# Properties predicted by machine learning for known or invented materials (not calculations)

Crystal	Method	Remark	Interfacial work of separation [J m⁻²]
body-centered tetragonal In (101)/rhombohedral RbTmS2 (0001)	ML-r2SCAN+rVV10	this method failed a lab check	0.27